Surrogate-model predictions

- zinc-blende InP (F-43m), Fe interstitial adjacent to the Ga_P substitutional defect: ML-predicted HSE06 (remark: shallow levels aren't counted) thermodynamic +1/0 level above the valence band 0.48 eV
- 3C-SiC (F-43m), Be_Si-Sb_Si complex: ML-HSE06 (remark: shallow levels aren't counted) ε(0/-1) referenced to the valence band edge 0.81 eV
- monoclinic ZrO2 (P21/c), Sr_Zr substitutional defect paired with the Ni_i defect at nearest-neighbour distance: surrogate HSE06 (remark: shallow levels aren't counted) transition level above valence band (+2/+1) 0.72 eV
- beta-gallium(III) oxide, Li interstitial neighboring a vanadium interstitial: ML-estimated DFT-HSE06 (remark: shallow levels aren't counted) transition level ε(2+/3+) measured from the VBM 2.77 eV